Properties predicted by machine learning for real and hypothetical materials (not first-principles results).

* CeCoZn2 (Cmcm, orthorhombic): ML-r2SCAN meta-GGA reflectance at a wavelength of 633 nm 57 %
* MgHf2Ir2 (P4/mbm): ML-r2SCAN meta-GGA reflectance at a wavelength of 633 nm 47 %
* AgBa2Ga4Pd3 (C2/m, monoclinic): ML-r2SCAN meta-GGA reflectance at a wavelength of 633 nm 68 %
* Ga3GePt4Y2 (P-4m2, tetragonal): ML-r2SCAN meta-GGA reflectance at a wavelength of 633 nm 59 %
* Ir5Sc2Si3 (Ibam, orthorhombic): ML-r2SCAN meta-GGA reflectance at a wavelength of 633 nm 51 %
* W2VGe (Fm-3m): ML-r2SCAN meta-GGA reflectance at a wavelength of 633 nm 57 %
* Ni2Pt6WZr3 (P-42m, tetragonal): ML-r2SCAN meta-GGA reflectance at a wavelength of 633 nm 55 %
* Fe2Ga8Mn4Zr3 (Cmmm, orthorhombic): ML-r2SCAN meta-GGA reflectance at a wavelength of 633 nm 54 %
* CuSiTi2 (P4/mmm, tetragonal): ML-r2SCAN meta-GGA reflectance at a wavelength of 633 nm 50 %
* V3Nb (R-3m): ML-r2SCAN meta-GGA reflectance at a wavelength of 633 nm 59 %
* Ag5Au6BiMg3Tc (F-43m, cubic): ML-r2SCAN meta-GGA reflectance at a wavelength of 633 nm 69 %
* IrS2 (iridium disulfide) (C2, monoclinic): ML-r2SCAN+rVV10 reflectance at a wavelength of 633 nm 36 %
* AuTi2Zn2 (Ima2, orthorhombic): ML-r2SCAN meta-GGA reflectance at a wavelength of 633 nm 56 %
* Cl3Cu22O25Y3 (R3, rhombohedral): ML-r2SCAN meta-GGA reflectance at a wavelength of 633 nm 22 %
* AsAu8O4Se3 (P3m1, trigonal): ML-r2SCAN meta-GGA reflectance at a wavelength of 633 nm 33 %
* CaPt2Y (P6_3/mmc, hexagonal): ML-r2SCAN meta-GGA reflectance at a wavelength of 633 nm 51 %
* C2MoY2 (P4_2/mnm, tetragonal): ML-r2SCAN meta-GGA reflectance at a wavelength of 633 nm 46 %
* Cu2Rh5W (I4/mmm, tetragonal): ML-r2SCAN meta-GGA reflectance at a wavelength of 633 nm 70 %
* CoInPdY (F-43m, cubic): ML-r2SCAN meta-GGA reflectance at a wavelength of 633 nm 56 %
* Ga8Y3 (Immm, orthorhombic): ML-r2SCAN meta-GGA reflectance at a wavelength of 633 nm 57 %
* Au2GeLa (Pmmn, orthorhombic): ML-r2SCAN meta-GGA reflectance at a wavelength of 633 nm 53 %
* PtTa6Ti (Amm2, orthorhombic): ML-r2SCAN meta-GGA reflectance at a wavelength of 633 nm 62 %
* MgRuB4 (Pbam): ML-r2SCAN meta-GGA reflectance at a wavelength of 633 nm 43 %
* Al4Au2Ba2SiZr3 (P-4m2, tetragonal): ML-r2SCAN meta-GGA reflectance at a wavelength of 633 nm 50 %